Compound; Method; Ideal work of separation (unrelaxed) [J m-2]
monolayer BiOI on NiSi2(111); ML-r²SCAN+rVV10; 0.28
NbSe2/monolayer GaTe contact; ML-r²SCAN+rVV10; 0.26